Surrogate-model predictions

compound, symmetry, case, functional, result
anatase TiO2, I41/amd, 1NN complex of the Be_Ti substitutional defect with one P atom in place of a host O atom, ML-estimated HSE06, binding energy (attraction positive) for Be_Ti(-2) + P_O(+5) → Be_Ti–P_O(+3) 3.07 eV
monoclinic HfO2, -, one Zr atom in place of a host Hf atom as a nearest neighbour of Ag on the Hf sublattice, ML-HSE06, charge-neutral pair binding energy 0.04 eV